Learned estimates of DFT results for known or invented materials (not first-principles results)

Li4CoSnO6 in No. 63
functional: ML-r2SCAN+U
longitudinal sound velocity vL: 6.65 km s⁻¹